Estimates for ideal, clean interfaces

compound	theory	remark	work of separation W_sep [J/m2]
scheelite-structured LiYF4(101)–K(110) interface	ML-r2SCAN+rVV10	this method failed a lab check: a work of adhesion's change between two substrates	0.42
Pnnm NiSb2(101) on Pnnm PtGe2(110)	ML-r2SCAN+rVV10	-	1.35
Cu2ZnSnSe4(100) on top of AlAs(100)	ML-r2SCAN+rVV10	-	2.25
Mo(110) on top of CaMoO4(001)	ML-r2SCAN+rVV10	this method failed a lab check: work of separation	1.72
Pb(001) on RuO2(100) (rutile structure)	ML-r2SCAN+rVV10	this method has passed no lab check, and failed one on pairs that react	1.18
PaAs2(001) on top of cubic SrZrO3(110)	ML-r2SCAN+rVV10	this method failed a lab check: work of separation	1.59
YF3(010) on top of FeSe2(001)	ML-r2SCAN+rVV10	-	0.35
Pt(110) on top of Ta3Al2C(110)	ML-r2SCAN+rVV10	-	6.36
Fd-3m YPt2(100) on Cmcm YGe3(010)	ML-r2SCAN+rVV10	-	3.09
Pm-3m Ti3AlC(100) on F-43m CdSe(100)	ML-r2SCAN+rVV10	this method failed a lab check: work of separation	2.27
CaSO4(010) on top of ferroelectric orthorhombic HfO2(100)	ML-r2SCAN+rVV10	-	0.9
TaN(10−10) (tungsten carbide type)–Re(0001) interface	ML-r2SCAN+rVV10	this method has passed no lab check, and failed one on pairs that react	3.15
Pnma PtSi(100) on P4/nmm ZrS(001)	ML-r2SCAN+rVV10	-	1.72
LaZn(110) on top of Ba2ZnBi2(011)	ML-r2SCAN+rVV10	this method failed a lab check: work of separation	1.22
PtCoO2(01-12) on top of BaF2(110)	ML-r2SCAN+rVV10	this method failed a lab check: work of separation	0.75
HgIn(10-14) on top of Y2C(10-14)	ML-r2SCAN+rVV10	-	1.92